Estimates, from a fitted model

# ML-estimated high-frequency dielectric constant; ML-estimated band-gap energy [eV]; ML-estimated energy of formation [eV/at.]; ML-estimated thermal conductivity [W/(m K)]; ML-estimated melting point T_m [kelvin]
LiNbSi0.08Ge0.92O5 = 3.9 4.06 -2.5 2.54 1402
Zn0.99Sc0.01Se = 6.0 2.71 -0.9 11.5 1766
Fe0.59Zn0.41O = 4.5 2.25 -1.6 4.46 1598
Al2HgO4 = 3.6 3.63 -2.6 4.59 1596
CoZr0.8Ti0.2O3 = 4.7 2.33 -2.7 2.82 1881
SrLa0.8Mg0.2GaO4 = 3.9 4.98 -3.1 2.12 1843
Hg0.75Cd0.25Cr2S4 = 8 1.39 -0.79 2.51 1496
Na0.0101Ti0.9969S2 = 15 0.78 -1.4 5.6 1434